## amorphous Si49Ge43Ti8 oxide
ML-r2SCAN+rVV10 results
remark: a learned potential made the glass
formation energy: -2.45 eV/atom

## amorphous Y0.42Ni0.39N0.19
ML-r²SCAN results
remark: a learned potential made the glass
formation energy: -0.67 eV/atom

## amorphous In0.39Zn0.36Sn0.16Si0.09O1.44
ML-r2SCAN+rVV10 results
remark: a learned potential made the glass
formation energy: -1.84 eV/atom

## amorphous hafnium magnesium yttrium oxynitride (Mg/(Hf+Mg+Y) = 0.19, Y/(Hf+Mg+Y) = 0.16, N/(N+O) = 0.3)
ML-r2SCAN+rVV10 results
remark: a learned potential made the glass
formation energy: -3.00 eV/atom

## amorphous Sr0.48Fe0.38Al0.14
ML-r²SCAN results
remark: a learned potential made the glass
formation energy: 0.09 eV/atom

## amorphous Si26Te56S18
ML-r2SCAN+rVV10 results
remark: a learned potential made the glass
formation energy: -0.14 eV/atom

## amorphous Nb0.52Co0.36Zr0.09P0.03
ML-r²SCAN results
remark: a learned potential made the glass
formation energy: 0.00 eV/atom

## amorphous Zr0.53Mo0.25Ir0.14Y0.08
ML-r²SCAN results
remark: a learned potential made the glass
formation energy: -0.11 eV/atom